# Properties predicted by machine learning for real and hypothetical materials (not calculations)

Q: What does ML-r2SCAN+rVV10 give for C2/m Ni3Sn4(20-1) on P63/mmc Ta3AlC2(0001)?
A: The shortest distance across is 2.55 Å.

Q: What does ML-r2SCAN with HSE06 band edges give for chlorine incorporated on the oxygen sublattice (Cl_O) in CaGa₂O₄ in Pna2₁ (defect formation energy minimized over growth conditions) (remark: further charges may be stable)?
A: The formation energy with Fermi level at valence band top (charge +1) is -1.85 eV.